Within ML-r2SCAN+rVV10 with HSE06 band edges, the Ir(110)–1L phosphorene interface (remark: this method failed a lab check) is found to have an n-type SBH of 0.52 eV.
monolayer HfSe2 on Y(0001) was studied in ML-r2SCAN+rVV10 with HSE06 band edges (remark: this method failed a lab check), where its n-type SBH equals 0.17 eV.
Within ML-r2SCAN+rVV10 with HSE06 band edges, monolayer PdS2 on Re(10-10) (remark: this method failed a lab check) is found to have an n-type SBH of 1.22 eV.
the VTe$_{2}$–1L ZrS$_{2}$ interface was studied in ML-r2SCAN+rVV10 with HSE06 band edges (remark: this method failed a lab check), where its n-type SBH equals 0.27 eV.